Surrogate-model predictions for known or invented materials

Calculations on Ca4PdSe5 (#82) with ML-r²SCAN+rVV10 (remark: without LO-TO splitting) yield a top zone-centre optical mode of 232 cm-1.